Estimates, from a fitted model

# ML-estimated room-temperature thermal conductivity [W/(m K)]; ML-estimated highest Raman-active frequency [cm-1]; ML-estimated polycrystalline bulk modulus [gigapascals]; ML-estimated formation enthalpy [eV/atom]; ML-estimated Debye temperature [K]
SbHC3O6 (Pna21) = 1.85 2604 15.4 -1.1 250
GaBa3Sb3 = 0.86 184 30.6 -1.0 182
CuCoNb (F-43m, no. 216) = 23.5 304 193 -0.08 397
Bi2Zn2Yb = 1.92 165 46.0 -0.41 164
In2SiO5 = 6.0 1026 131 -2.4 464
Ag2In2Te3Se = 0.84 196 37.5 -0.34 158
TmS4As = 2.18 439 42.5 -1.0 248
Zr2Cr2S7 = 2.87 384 52 -1.4 324